Surrogate-model predictions

formula & functional & remark & work of separation [J/m²] \\
\hline
Ni3N(10-11)/Rb2HgO2(001) & estimated r²SCAN+rVV10 & this method failed a lab check: work of separation & 0.49 \\
TbZn(110)/Fe2B(211) & estimated r²SCAN+rVV10 & - & 3.22 \\
BaTe2(101)/AlGaAs2(001) [zincblende (100)] & estimated r²SCAN+rVV10 & - & 0.78 \\
TaSi2(10-10)/CaF2(111) & estimated r²SCAN+rVV10 & this method failed a lab check: work of separation & 0.95 \\
B13C2(0001)/SrCl2(111) & estimated r²SCAN+rVV10 & this method failed a lab check: work of separation & 0.61 \\
LaOCl(001)/LaCuOSe(102) & estimated r²SCAN+rVV10 & - & 0.59 \\
R-3c Ga2O3(10-11) on Fm-3m LaN(100) & estimated r²SCAN+rVV10 & - & 1.75 \\
Pmna PdP2O6(010) on P21/c NdSe2(100) & estimated r²SCAN+rVV10 & - & 0.71 \\
HfW2(110)/MgF2(110) & estimated r²SCAN+rVV10 & this method failed a lab check: work of separation & 0.96 \\